| compound | space group | case | functional | remark | result |
|---|---|---|---|---|---|
| orthorhombic Pb3(AsO4)2 | Pmm2 | - | ML-r²SCAN | - | total infrared intensity 9604 km/mol |
| Mg2Sn(110)/cubic CdSe(110) heterointerface | - | - | ML-r²SCAN+rVV10 with HSE06 band edges | - | conduction offset (film less substrate) 0.5 eV |
| tetragonal barium lutetium niobium oxide (BaLu2Nb2O9) | I4/mmm | - | ML-r²SCAN | - | gap slope with pressure 4 meV/GPa |
| amorphous Si29Mo51Ta20 | - | - | ML-r²SCAN | a learned potential made the glass | mean coordination 12 |
| hexagonal Ba-Co compound Ba5Co3 | P6_3/mcm | neutral cobalt vacancy, μ_Co at the Co-rich limit | ML-r²SCAN | - | change of net moment 1.3 μB |
| orthorhombic rubidium tantalum thallium fluoride (RbTa2Tl4F15) | Immm | - | ML-r²SCAN+SOC | - | r2SCAN gap with the coupling 4.6 eV |
| TeMnZnIn | F-43m | - | ML-r²SCAN | - | reflectance (450 nm) 49 % |
| Ag2Li4Fe2O5 | P42/mnm | - | ML-r²SCAN+U | - | estimated least direct gap 1.5 eV |
| Sc6Mn4Al2Cr3P6 | P-62m | - | ML-r²SCAN | - | reflectance (dip in reflectance) 43 % |
| tetragonal BaMg8Ge23Se32 | P-42m | - | ML-HSEsol | - | volume 25 Å³/atom |
| triclinic magnesium aluminum zinc oxide (MgAl2ZnO5) | P1 | - | ML-r²SCAN | - | mean phonon frequency 440 cm-1 |
| tetragonal BaInBTe4 | P4/nbm | - | ML-r²SCAN+rVV10 and r²SCAN | - | electron polaron mass 0.30 m_e |